Machine-learning estimates, not calculations

Task: estimate the ML-HSE06 result for the complex formed by substitutional manganese and substitutional indium (MnSi–InSi) in silicon (remark: shallow levels aren't counted).
Answer: transition level above valence band (0/-1) 1.03 eV

Q: What does surrogate HSE06 give for the complex formed by the copper interstitial and hafnium-site aluminum (Cu_i–Al_Hf) in m-hafnia (remark: shallow levels aren't counted)?
A: The transition level above valence band (+1/0) is 2.87 eV.

Q: What does ML-estimated HSE06 give for the complex formed by hafnium-site yttrium and zirconium-site arsenic (YHf–AsZr) in monoclinic HZO [Pc] (modeled as an ordered alloy) (remark: shallow levels aren't counted)?
A: The transition level above valence band (+1/0) is 0.57 eV.